CeFe₄P₁₂ (space group Im3̄, cubic), Si incorporated on the P sublattice (Si_P), in the growth that favours it most by ML-r2SCAN with HSE06 band edges (remark: further charges may be stable) -> formation energy with Fermi level in mid gap 0.68 eV
Li₂PO₃F (space group R3̄, rhombohedral), N incorporated on the P sublattice (N_P), in the growth that favours it most by ML-r2SCAN with HSE06 band edges (remark: further charges may be stable) -> formation energy with Fermi level in mid gap 6.02 eV